LaPdGa₂Al (I-4m2) | ML-DFT (r2SCAN) | lowest-energy plasmon: 13.5 eV